README: all listed values are machine-learned estimates of what the stated method would give and should not be cited as calculations or measurements. Some random noise has been added.

The table lists the surrogate HSE06 binding energy (positive if they attract) (between neutral defects) for the tungsten interstitial paired with a tellurium substitutional on arsenic (W$_{i}$–Te$_{As}$) in cubic GaAs as about 0.6 eV.
Estimated E<sub>bind</sub> for neutral defects (> 0 is attractive) for a complex of palladium at an interstitial site and a gold dopant on a silicon site in 4H-CSi (surrogate HSE06): 3.7 eV.
Using surrogate HSE06, we find that the binding energy (energy released on pairing) for neutral pair from neutral constituents for interstitial Nb neighboring a S substitutional (Nb_i–S_C) in cubic C (Fd-3m, #227) is 1.56 eV.
Note on Ba on In's site next to Br on O's site in bixbyite In2O3 (Ia-3): binding energy (positive if they attract) (between neutral defects) with surrogate HSE06 is 2.83 eV.
For the nitrogen–vacancy complex (N_S–Va_W) in 2H-tungsten disulfide, the binding energy of the complex for neutral defects (energy released on pairing) expected from surrogate HSE06 is 0.01 eV.
